Rough figures, taken from calculations and perturbed at random

[approximate HSE06] HfO2 [Pca21], F on O's site next to Sc on Hf's site: E(0/+1) - E_VBM = 0.31 eV
[approximate HSE06] α-Al₂O₃, complex formed by a carbon-on-oxygen substitution and a gallium-on-aluminum substitution: E_CBM - E(-1/0) = 4.56 eV
[approximate HSE06] 4H-SiC [P63mc], Cl on C's site next to P on C's site: pairing energy (neutral defects, positive = bound) = 0.8 eV
[approximate HSE06] rutile SnO₂ [P4₂/mnm, tetragonal], interstitial helium (Heᵢ) diffusion, charge state 0: migration energy barrier along the [0 0 1] direction = 0.39 eV
[approximate HSE06] wurtzite AlN [P6₃mc, hexagonal], complex formed by a hafnium-on-aluminum substitution and a magnesium-on-aluminum substitution: pairing energy (Fermi level at the valence band maximum, positive = bound) = -0.01 eV
[approximate HSE06] α-GaN, complex formed by a calcium-on-gallium substitution and a fluorine-on-nitrogen substitution: pairing energy (Ca_Ga⁻¹ + F_N⁰ → (Ca_Ga-F_N)⁻¹, positive = bound) = 1.43 eV
[approximate HSE06] diamond cubic Si, complex formed by carbon in an interstitial position and carbon in an interstitial position: acceptor ionization energy (-1/0) = 1.55 eV
[approximate HSE06] quartz (SiO₂) [P3₂21, trigonal], complex formed by a carbon-on-oxygen substitution and hydrogen in an interstitial position: pairing energy (Fermi level in the middle of the gap, positive = bound) = 3.38 eV
[approximate HSE06] ZrHfO₄ [Pc, monoclinic], complex formed by an aluminum-on-hafnium substitution and a strontium-on-hafnium substitution, compositionally ordered alloy: pairing energy (Fermi level at the conduction band minimum, positive = bound) = -0.18 eV